Learned estimates of DFT results for known or invented materials

formula; theory; remark; work of interfacial separation per unit area [J m⁻²]
interface between Sr(111) and YF3(010) (β-YF3 structure); ML-r2SCAN+rVV10; this method failed a lab check; 0.49